Surrogate-model predictions for known or invented materials (not calculations):

[ML-r2SCAN+rVV10] triclinic Cs7RbTe6Se2S4 [P-1], (1 0 -1) surface: E_vac − E_VBM = 3.93 eV
[ML-r2SCAN+rVV10] Mg3ZnO4 [P63/mmc], (10-10) surface: E_vac − E_VBM = 5.07 eV
[ML-r2SCAN+rVV10] rhombohedral BaGa2As2O7 [R32], (01-12) surface: E_vac − E_VBM = 5.88 eV
[ML-r2SCAN+rVV10] monoclinic Li2MgSiTe2Se2 [C2], (1 1 0) surface: E_vac − E_VBM = 5.61 eV
[ML-r2SCAN+rVV10] LaPSe4 [P21/m], (10-1) surface: E_vac − E_VBM = 5.84 eV
[ML-r2SCAN+rVV10] trigonal CdReBr6 [P-31c], (0001) surface: E_vac − E_VBM = 6.53 eV
[ML-r2SCAN+rVV10] BiCoP2S6 [P-31c], (0001) surface: E_vac − E_VBM = 6.12 eV
[ML-r2SCAN+U] tetragonal NiMn4O5 [I4/m], (0 0 1) surface: E_vac − E_VBM = 4.26 eV
[ML-r2SCAN+U] Na2TlCrF8 [Cmmm], (010) surface: E_vac − E_VBM = 7.01 eV
[ML-r2SCAN+rVV10] monoclinic Mg3Sc2Te6 [Cm], (0 1 1) surface: E_vac − E_VBM = 5.51 eV
[ML-DFT-r2SCAN] rhombohedral Gd3Lu5O12 [R-3], (14-50) surface: E_vac − E_VBM = 4.71 eV
[ML-r2SCAN+rVV10] CaHg7Te7Se [C2], (10-1) surface: E_vac − E_VBM = 5.38 eV
[ML-r2SCAN+U+rVV10] orthorhombic RbMoTcO7 [Pma2], (0 1 0) surface: E_vac − E_VBM = 7.19 eV
[ML-DFT-r2SCAN] Bi6WO12 [R-3], (0001) surface: E_vac − E_VBM = 5.67 eV
[ML-r2SCAN+rVV10] tetragonal AlSiTe [P41], (1 0 0) surface: E_vac − E_VBM = 5.03 eV
[ML-DFT-r2SCAN] tetragonal SnGd2S4 [I-42d], (1 0 0) surface: E_vac − E_VBM = 4.96 eV
[ML-DFT-r2SCAN] cubic CaIn2O4 [Fd-3m], (1 0 0) surface: E_vac − E_VBM = 5.43 eV
[ML-DFT-r2SCAN] hexagonal Zn3TiO5 [P63/mmc], (10-10) surface: E_vac − E_VBM = 5.88 eV
[ML-r2SCAN+U] cubic ZnGa2O4 [Fd-3m], (3 3 1) surface: E_vac − E_VBM = 6.31 eV
[ML-DFT-r2SCAN] tetragonal CuZn2InS4 [I-42m], (1 1 0) surface: E_vac − E_VBM = 5.47 eV
[ML-DFT-r2SCAN] monoclinic CaSnBr4 [C2/m], (1 0 0) surface: E_vac − E_VBM = 6.57 eV
[ML-DFT-r2SCAN] SrCaCuH5 [Ama2], (010) surface: E_vac − E_VBM = 3.99 eV
[ML-r2SCAN+rVV10] orthorhombic KSr4(BO3)3 [Ama2], (0 1 0) surface: E_vac − E_VBM = 3.85 eV
[ML-r2SCAN+rVV10] tetragonal YSCl [I41/a], (1 0 1) surface: E_vac − E_VBM = 6.70 eV